Output of a DFT surrogate for materials that may not exist (not first-principles results):

orthorhombic Ba₅Cu₂S₆ (space group Pbam, no. 55)
functional: ML-r²SCAN and r²SCAN+rVV10
optical dielectric constant: 5.50

rhombohedral AlCaNiO₆Pr (space group R3, no. 146)
functional: ML-DFT (r2SCAN)
optical dielectric constant: 7.31

monoclinic Al₃AsSe₃ (space group Cm, no. 8)
functional: ML-hybrid DFT (HSE06)
optical dielectric constant: 6.02

orthorhombic C₁₇H₁₄O₇ (space group Imm2, no. 44)
functional: ML-hybrid DFT (HSE06)
optical dielectric constant: 2.79

Na2ZnGe2Se6 (space group Cc)
functional: ML-DFT (r2SCAN)
optical dielectric constant: 5.41

Li2Cd3Te4 (space group P-43m)
functional: ML-DFT (r2SCAN)
ε_∞ (r2SCAN): 6.30

monoclinic Ag₂Cr₂GeS₆ (space group C2/m, no. 12)
functional: ML-r²SCAN and HSE06
optical dielectric constant: 6.63

Ca3GeO5 (space group R3m)
functional: ML-hybrid DFT (HSE06)
optical dielectric constant: 3.07

monoclinic As₂F₇HfLa₃ (space group P2₁, no. 4)
functional: ML-DFT (r2SCAN)
optical dielectric constant: 6.36

DyNbO4 (space group C2/c)
functional: ML-DFT (r2SCAN)
optical dielectric constant: 4.53

orthorhombic GaGeMn₂O₉Pb (space group Amm2, no. 38)
functional: ML-r²SCANh
optical dielectric constant: 5.80

monoclinic Be₂O₇V₂ (space group C2/m, no. 12)
functional: ML-r²SCANh
optical dielectric constant: 4.67

BaCu2P2Se6 (space group P-1)
functional: ML-DFT (r2SCAN)
optical dielectric constant: 7.21

orthorhombic CuH₃K (space group Cmcm, no. 63)
functional: ML-hybrid DFT (HSE06)
optical dielectric constant: 3.81

cubic In₂O₇V₂ (space group Fd3̄m, no. 227)
functional: ML-hybrid DFT (HSE06)
optical dielectric constant: 5.98

orthorhombic LiMoO₄Ti (space group Cmcm, no. 63)
functional: ML-hybrid DFT (HSE06)
optical dielectric constant: 4.69

tetragonal Al₂MgSb₄Sn (space group I4̄2m, no. 121)
functional: ML-r²SCAN and r²SCAN+rVV10
optical dielectric constant: 11.2

triclinic Cl₄O₂₂V₅Y₄ (space group P1̄, no. 2)
functional: ML-hybrid DFT (HSE06)
optical dielectric constant: 3.90

orthorhombic InS₅TaTl₂ (space group Pnma, no. 62)
functional: ML-DFT (r2SCAN)
optical dielectric constant: 8.4

cubic Be₄SeTe₃ (space group P4̄3m, no. 215)
functional: ML-r²SCAN and r²SCAN+rVV10
optical dielectric constant: 6.56

monoclinic I₄NbORb (space group C2, no. 5)
functional: ML-DFT (r2SCAN)
ε_∞ (r2SCAN): 5.58

K2Co3Se4 (space group Fmmm)
functional: ML-r²SCAN and r²SCAN+rVV10
optical dielectric constant: 6.84

triclinic In₂O₆Sr₃ (space group P1, no. 1)
functional: ML-hybrid DFT (HSE06)
optical dielectric constant: 3.67

orthorhombic F₄SrZn (space group Pnma, no. 62)
functional: ML-DFT (r2SCAN)
optical dielectric constant: 2.27